Compound	Symmetry	Theory	Predicted band gap [eV]
Ir2CuO5	C2/c	ML-HSE06	0.09
PdMgBi2O6	P2_1/c	ML-HSE06	2.17
Sc7SrI12	R-3	ML-HSE06	0.59
LiNa23Ge12O36	P1	ML-HSE06	4.73
MnSiO3	Pbcn	ML-HSE06	4.22
FrRb4Cs3F8	Pnnm	ML-HSE06	6.95
SnRb2Br6	Fm-3m	ML-GW (G0W0@r²SCAN)	3.50
LaCo5O12	R-3m	ML-HSE06	2.27